Surrogate-model predictions

Calculations on a nearest-neighbor Be_Ga–As_Ga pair in gallium nitride (GaN) with estimated HSE06 hybrid DFT yield a pairing energy for Fermi energy at the valence band edge (positive = bound) of 0.63 eV. Calculations on a nearest-neighbor Co_i–Be_i pair in silicon (Si) with ML-predicted HSE06 hybrid DFT yield a pairing energy for neutral pair from neutral constituents (positive = bound) of 0.59 eV. Calculations on a nearest-neighbor Y_Zr–S_O pair in monoclinic zirconia with ML-HSE06 hybrid DFT yield a pairing energy for S_O^{+6} + Y_Zr^{+1} -> (S_O–Y_Zr)^{+7} (positive = bound) of 1.12 eV. Calculations on a nearest-neighbor Ta_Cu–Ga_Cu pair in cuprite (cuprous oxide) with ML-predicted HSE06 hybrid DFT yield a pairing energy for Ga_Cu^{0} + Ta_Cu^{+2} -> (Ga_Cu–Ta_Cu)^{+2} (positive = bound) of 0.17 eV. Calculations on a nearest-neighbor Fe_i–V_N pair in β-silicon nitride with estimated HSE06 hybrid DFT yield a pairing energy for V_N^{-1} + Fe_i^{+1} -> (V_N–Fe_i)^{0} (positive = bound) of 3.17 eV. With ML-predicted HSE06 hybrid DFT, we obtain for a nearest-neighbor C_i–Nb_Hf pair in orthorhombic hafnium oxide (HfO2) (space group Pca21, orthorhombic) a pairing energy for Nb_Hf^{-1} + C_i^{-2} -> (Nb_Hf–C_i)^{-3} (positive = bound) of 0.54 eV. With surrogate HSE06 hybrid DFT, we obtain for a nearest-neighbor Sb_B–Br_N pair in cubic boron nitride (BN) (space group F-43m, cubic) a pairing energy for neutral pair from neutral constituents (positive = bound) of 2.51 eV. Calculations on a nearest-neighbor Cu_i–Sr_Zn pair in zinc telluride (ZnTe) with ML-HSE06 hybrid DFT yield a pairing energy for Fermi energy at the valence band edge (positive = bound) of 0.2 eV.